Rough figures, taken from calculations and perturbed at random

## α-Al2O3, Ca on Al's site next to Hf on Al's site
approximate HSE06 results
binding energy of the pair in charge state 0: 0.69 eV

## crystalline InGaZnO4, with Ga and Zn ordered in rows, 1NN complex of the O interstitial with O at an interstitial site
approximate HSE06 results
energy gain upon O_i(0) + O_i(0) → O_i–O_i(0): -0.11 eV

## cubic Y2O3, Al on Y's site next to interstitial O
approximate HSE06 results
binding energy of the 0 complex: 0.77 eV

## zinc-blende BAs, Be_B-Si_B complex
approximate HSE06 results
binding energy for all-neutral constituents: 2.41 eV

## rutile SnO2 [P42/mnm], one Nb atom in place of a host Sn atom and the In_Sn substitutional defect side by side
approximate HSE06 results
pair binding energy (In_Sn(0) + Nb_Sn(+1) → In_Sn–Nb_Sn(+1)): 0.52 eV

## beta-Ga2O3 [C2/m], tin on the gallium site next to zinc at a gallium site
approximate HSE06 results
binding energy (positive if they attract) (Sn_Ga(+1) + Zn_Ga(0) → Sn_Ga–Zn_Ga(+1)): 0.46 eV

## monoclinic ZrO2, complex of substitutional Al on the Zr sublattice and a F atom at an interstitial site
approximate HSE06 results
remark: Al_Zr–F_i(0) can rearrange into a lower defect; Al_Zr–F_i can rearrange into a lower defect; the host may rearrange around Al_Zr(+1); F_i(+1) can rearrange into a lower defect; F_i can rearrange into a lower defect
binding energy for E_F pinned at the host's own trapped hole's level: 1.55 eV

## wurtzite GaN [P63mc], first-neighbour pair formed by a single Sn atom replacing Ga and substitutional Al on the Ga site
approximate HSE06 results
binding energy associated with Al_Ga(0) + Sn_Ga(+1) → Al_Ga–Sn_Ga(+1): 0.35 eV

## antiferrodistortive SrTiO3, Al_Ti-Na_Sr complex
approximate HSE06 results
remark: sensitive to the host's soft mode; the perfect host can distort, which the reference lacks
pair binding energy for a Fermi level at mid-gap: -0.23 eV

## wurtzite BeO, B on Be's site next to Li on Be's site
approximate HSE06 results
binding energy (positive if they attract) (B_Be(+1) + Li_Be(-1) → B_Be–Li_Be(0)): 0.57 eV

## zinc-blende CdTe, single H interstitial and the Ag-on-Cd substitution side by side
approximate HSE06 results
binding energy for all-neutral constituents: 2.44 eV

## Hf0.5Zr0.5O2 in hafnia's polar orthorhombic form, with Hf and Zr in alternate (001) planes, nearest-neighbour pair of a vacancy on the O sublattice and the Al_Hf substitutional defect
approximate HSE06 results
fixed-charge binding energy for Al_Hf(-1) + v_O(+2) → Al_Hf–v_O(+1): 0.62 eV

## 4H-SiC, nearest-neighbor pair of a missing C atom and a N_C substitution
approximate HSE06 results
complex binding energy with E_F at the valence band's top: -0.65 eV

## diamond, extra H atom between lattice sites and substitutional Si on the C site side by side
approximate HSE06 results
remark: Si_C–H_i(0) is lower with its parts further apart
fixed-charge binding energy for Si_C(0) + H_i(0) → Si_C–H_i(0): -0.52 eV

## alpha-quartz SiO2 [P3221], first-neighbour pair formed by Zr substituting for Si and S on the O sublattice
approximate HSE06 results
charge-neutral pair binding energy: 0.16 eV

## SiGe, ordered as zinc blende (the real alloy is random), C on Si's site next to interstitial H
approximate HSE06 results
remark: C_Si–H_i(-1) can rearrange into a lower defect; C_Si–H_i can rearrange into a lower defect; C_Si(0) can rearrange into a lower defect
binding energy evaluated at the conduction band's bottom: 0.42 eV

## zinc-blende GaP [F-43m], Cd on Ga's site next to N on P's site
approximate HSE06 results
equilibrium binding energy at mid-gap: 0.61 eV

## hexagonal BN, aluminum at a boron site paired with boron substituting for nitrogen
approximate HSE06 results
binding energy for E_F pinned at mid-gap: 0.27 eV

## wurtzite ZnO, empty O lattice site next to a single Ag atom replacing Zn
approximate HSE06 results
binding energy with pair and constituents neutral: 2.07 eV

## 2H-MoS2, N substituting for S immediately neighbouring substitutional Re on the Mo site
approximate HSE06 results
remark: the donor level of Re_Mo is probably too deep
binding energy for N_S(-1) + Re_Mo(+1) → N_S–Re_Mo(0): 0.45 eV

## cubic ZnTe, hydrogen atom at an interstitial site beside a hydrogen atom at an interstitial site
approximate HSE06 results
stabilization energy of the pair in H_i(-1) + H_i(+1) → H_i–H_i(0): 2.48 eV

## monoclinic HfO2 [P21/c], nearest-neighbour configuration of the O monovacancy and the H interstitial
approximate HSE06 results
binding energy of the complex formed via v_O(0) + H_i(-1) → v_O–H_i(-1): 0.43 eV

## rutile GeO2, Ga on Ge's site next to Sb on Ge's site
approximate HSE06 results
binding energy of the neutral pair: 3.8 eV

## zircon-type ZrSiO4, one La atom in place of a host Zr atom with Al on the Si sublattice as its nearest neighbour
approximate HSE06 results
energy released by the reaction Al_Si(0) + La_Zr(-1) → Al_Si–La_Zr(-1): 0.13 eV